These notes report only estimates from a machine-learned model of what the named methods would give, not calculations or measurements. Some random noise has been added.

Next is the defect in diamond cubic elemental silicon made by adding an interstitial tungsten atom to the vacancy-centred Zn2V cluster (remark: all defects neutral), where estimated DFT-HSE06 puts the binding energy of the added interstitial at 2.84 eV.
Using estimated DFT-r2SCAN, we find that the interface segregation energy for Sc on Ge(110) with one gold atom in an interstitial position at the interface (remark: an idealized interface) is about -3.22 eV.
In estimated DFT-r2SCAN, the relaxed adhesion energy (work per area to split the interface, minimized over which surface keeps the impurity) associated with Cu(111) bonded to FeSi-type RhSi(001) with a sheet density of 1.3e15 sulfur atoms per cm² in between (remark: not checked against measurements) is 1.1 J m-2.
Question: For the phosphorus–platinum complex (P_Ge–Pt_Si) in zinc-blende SiGe (ordered arrangement of the alloy atoms), what is the binding energy (positive if they attract) (between neutral defects) in estimated DFT-HSE06? Answer: 1.72 eV.
This section concerns Ir(001) deposited over oxygen at 9.3 atoms per nm² on zircon-type ZrSiO4(100) (remark: this method failed a lab check: a work of adhesion's change between two substrates), whose work of separation (relaxed separated slabs minus the joined interface, per unit area, with the impurity on its preferred side) in estimated r²SCAN+rVV10 is about 0.9 J m-2.
The estimated DFT-r2SCAN value of the relaxed separation energy per unit area for the Sn(100)/W5Si3-type Mo5Si3(101) interface after the addition of boron at a dose of 1.1e15 cm^-2 (remark: not checked against measurements) is about 1.01 J m-2.
We report the estimated DFT-r2SCAN segregation energy (dopant energy at the best interface site minus that inside the semiconductor) for aluminum on the Ge sublattice in the interfacial region of Pd2Si/Ge(111) (remark: an idealized interface) as about -1.1 eV.
Within estimated DFT-HSE06, the binding energy (positive if they attract) (between neutral defects) for the titanium-tungsten pair (Ti<sub>Ge</sub>–W<sub>i</sub>) in diamond-cubic Ge (Fd-3m) comes to about 1.5 eV.
Entry for Bi(0001) bonded to N-terminated TaN(10-12) (tungsten carbide type) with 1.4e15 boron atoms per square centimetre in between (remark: this method has passed no lab check, and failed one on pairs that react): estimated r²SCAN+rVV10 separation energy per unit area (after relaxation, impurity kept on the side that minimizes the energy) = 0.33 J m-2.
Within the estimated DFT-HSE06 approximation, the E$_b$ (neutral pair from neutral constituents, energy released on pairing) for a complex of hydrogen in an interstitial position and indium-site germanium in monoclinic InGaZnO$_4$ (P2/m, ordered alloy) takes the value 0.3 eV.
For reference, the estimated r²SCAN+rVV10 relaxed work of separation (impurity left on the energetically preferred surface) for Fe(110) on α-MoB-type MoB(112) with 10.4 chlorine atoms per square nanometre trapped beneath the film (remark: this method has passed no lab check, and failed one on pairs that react) is 0.70 J m-2.
We consider interstitial Cr next to interstitial Zn in theta-Al2O3 (C2/m), for which the estimated DFT-HSE06 binding energy for neutral pair from neutral constituents (energy released on pairing) is about 0.4 eV.
The short answer is that the estimated DFT-HSE06 complex binding energy for neutral defects (isolated defects minus complex) for a Cr interstitial defect paired with a Mo interstitial defect in hexagonal La2O3 (P-3m1) is 1.3 eV.
Estimated dopant segregation energy (best interface site relative to the semiconductor interior, negative if the interface is preferred) for interstitial lithium sitting between the a-Hf0.5Zr0.5O1.45N0.36 film and the Si(001) surface (remark: an idealized interface; a learned potential made the glass) (estimated DFT-r2SCAN): -2.0 eV.
In the estimated r²SCAN+rVV10 description of Pd(111) bonded to ZrO2(101) (tetragonal zirconia type) with 6.6e14 fluorine atoms per square centimetre in between (remark: this method failed a lab check: a work of adhesion's change between two substrates), the work of separation is 1.4 J m-2.
For a system consisting of Na(110) deposited over fluorine at 3.3 atoms per nm² on rock salt-type BaO(001) (remark: not checked against measurements), the estimated DFT-r2SCAN separation energy per unit area (after relaxation, impurity kept on the side that minimizes the energy) is 0.7 J m-2.
With exchange and correlation described by estimated DFT-r2SCAN, the dopant segregation energy (positive if the dopant prefers the semiconductor interior to every interface site) for interstitial nickel at the interface of Ge(110) with an overlayer of Ir2Si (Co2Si type) (remark: an idealized interface) is about -1.88 eV.
System: diamond cubic Si (Fd-3m) containing silver at an interstitial site attached to the Te2V complex; functional: estimated DFT-HSE06; capture energy (drop in energy on adding one neutral interstitial to the neutral cluster): about 2.9 eV.
